# Output of a DFT surrogate for materials that may not exist

According to ML-r2SCAN+rVV10, CdS(0001)B [P6$_{3}$mc] on top of CuBS$_{2}$(101) [I-42d] (remark: this method failed a lab check) has a work of separation of 0.92 J m⁻². At the ML-r2SCAN+rVV10 level, Pnnm CaBr2(010) on Pna21 LiB3O5(100) (remark: this method failed a lab check) shows a work of separation of 0.57 J m⁻².